Within ML-r2SCAN, HfSi2 on BAs(110) is found to have an interface energy of 0.90 J/m².
Within ML-r2SCAN, the NiZn/ZnSe(001) interface is found to have an interface energy of 0.98 J/m².
Within ML-r2SCAN, the Sn/AlGaSb2(001) interface is found to have an interface energy of 0.28 J/m².
MoIr on GaN(10-10) was studied in ML-r2SCAN, where its interface energy equals 2.42 J/m².
Within ML-r2SCAN, the ScH2/ZnS(001) interface is found to have an interface energy of -0.73 J/m².
Within ML-r2SCAN, the TiCu2Al/β-Ga2O3(100) interface is found to have an interface energy of -1.57 J/m².
V3Ir on c-BN(001) was studied in ML-r2SCAN, where its interface energy equals 3.70 J/m².
Within ML-r2SCAN, Pt3In on AlN(10-10) is found to have an interface energy of 1.95 J/m².